Q: What does ML-r2SCAN with HSE06 band edges give for VSn2 on α-Ga2O3(0001) (remark: this method failed a lab check)?
A: The barrier height ΦBn is 1.11 eV.

Task: estimate the ML-r²SCAN result for CaIn2Mn (P-421m).
Answer: resistivity ρ at 300 K 41.7 μΩ·cm

Task: estimate the ML-r2SCAN with hybrid band edges result for amorphous Ti0.9Ba0.1Te1.9 on GaN (remark: a learned potential made the glass; this method failed a lab check).
Answer: conduction band offset Ec(Ti0.9Ba0.1Te1.9) − Ec(GaN) 0.92 eV

Task: estimate the ML-r²SCAN result for a-SiO2 with a Sr3Ti metal gate (remark: a learned potential made the glass; this method failed a lab check).
Answer: effective work function of the metal on the dielectric 2.91 eV

Q: What does ML-r2SCAN+rVV10 give for amorphous La57Mo26Nb17 oxide (remark: a learned potential made the glass)?
A: The mass per unit volume is 5.83 g/cm3.

Q: What does ML-r2SCAN+rVV10 give for CuZn(110) bonded to LaAlO3(10−10) (remark: this method failed a lab check)?
A: The ideal work of separation is 0.81 J m⁻².

Q: What does ML-r²SCAN give for amorphous yttrium silicon tantalum oxide (Y0.46Si0.36Ta0.18O1.86) (remark: a learned potential made the glass)?
A: The formation energy per atom (ΔEf) is -3.33 eV atom⁻¹.

Task: estimate the ML-r2SCAN+rVV10 result for a Cs2SnCl6(0 0 1) slab (Fm-3m).
Answer: ionization potential (IP) 6.86 eV

Q: What does ML-r2SCAN+U give for a Cs3MnCl5(1 0 0) slab (I4/mcm)?
A: The ionization potential (IP) is 5.83 eV.

Task: estimate the ML-r2SCAN+rVV10 with HSE06 band edges result for RhSi(111) deposited on rhombohedral LaAlO3(10-14) (remark: this method failed a lab check).
Answer: barrier height ΦBn 1.47 eV

Q: What does ML-r²SCAN give for Ca2LaRuO6 (Pc)?
A: The G is 62 GPa.

Q: What does ML-r2SCAN+rVV10 give for W(110) bonded to MoB2(10−14) (remark: this method failed a lab check)?
A: The ideal work of separation is 4.76 J m⁻².

Q: What does ML-r2SCAN+rVV10 with HSE06 band edges give for a CuScS2(11-20)/As2Se3(010) junction?
A: The valence band offset Ev(CuScS2) − Ev(As2Se3) is 0.60 eV.

Task: estimate the ML-GGA-PBEsol result for TlNp5Te4 (I4/m).
Answer: resistivity ρ at 300 K 54 μΩ·cm

Task: estimate the ML-GGA-PBEsol result for Fe5Ni9H3Ir6 (Pmna).
Answer: estimated band gap Eg 0.00 eV

Task: estimate the ML-r2SCAN+rVV10 result for Cs2Ni3Te4 (Fmmm).
Answer: estimated band gap Eg 0.60 eV

Task: estimate the ML-r²SCAN result for Mn as a dilute alloying solute in Fe (Fm-3m).
Answer: heat of solution ΔH_sol from the pure element 0.29 eV

Task: estimate the ML-r2SCAN+U+rVV10 result for TlMgVBr6 (C2).
Answer: effective mass of electrons 5.8 mₑ

Q: What does ML-r²SCAN give for I in Ni at 750 K?
A: The ΔG_seg at grain boundaries is -1.31 eV.

Q: What does ML-r²SCAN give for Zr2Ru3Sb2 (P4) (remark: without LO-TO splitting)?
A: The highest-frequency Γ mode without LO–TO splitting is 240 cm^-1.

Task: estimate the ML-r²SCAN result for a Pt2Ge/4H-SiC(0001) Schottky junction.
Answer: energy per unit interface area 0.61 J m⁻²

Task: estimate the ML-r²SCAN result for Sc3Zn9Ga2 (Immm).
Answer: estimated band gap Eg 0.00 eV

Task: estimate the ML-HSE06 + SOC result for the Ga0.0625Al0.9375Sb/Hg0.125Cd0.8125Mg0.0625Se heterojunction on a (001) GaSb substrate (remark: this method failed a lab check).
Answer: conduction band offset Ec(Hg0.125Cd0.8125Mg0.0625Se) − Ec(Al0.9375Ga0.0625Sb) -1.30 eV

Task: estimate the ML-r²SCAN result for ordered Mg0.75Zn0.25S (P-43m).
Answer: average LTC at 300 K excluding isotope scattering, from r2SCAN Boltzmann transport calculations 19.1 W/m-K

Q: What does ML-r²SCAN give for Mg2Ag3Ge (P4132)?
A: The bulk modulus K is 82 GPa.

Q: What does an ML model of a dielectric-dependent hybrid + SOC give for K0.5Ag0.5Ta0.5Nb0.5O3/La0.5Y0.5ScO3 on SrTiO3(001) (remark: this method failed a lab check)?
A: The conduction band offset Ec(La0.5Y0.5ScO3) − Ec(K0.5Ag0.5Ta0.5Nb0.5O3) is 3.05 eV.

Q: What does ML-r²SCAN give for a neutral oxygen-site vacancy (VO) in Sr7PtSn8O24 (P4/mmm) (at the O-rich extreme)?
A: The formation enthalpy is 3.97 eV.

Q: What does ML-r²SCAN give for LiPa2Ag3W2O12 (P-1)?
A: The estimated band gap Eg is 0.15 eV.

Task: estimate the ML-r2SCAN and r2SCAN+rVV10 result for CrAgP2O6 (P-31c).
Answer: εs 8.1

Q: What does ML-r2SCAN+rVV10 give for amorphous Si52N22Al18Zr8 oxide (remark: a learned potential made the glass)?
A: The formation energy per atom (E_form) is -2.79 eV atom⁻¹.

Task: estimate the ML-r2SCAN+rVV10 result for PtSe2 monolayer on a Pd(110) electrode.
Answer: work per unit area to rigidly separate the interface 1.77 J m⁻²

Q: What does ML-HSE give for LuGaAs2 (P3m1)?
A: The estimated band gap Eg is 0.24 eV.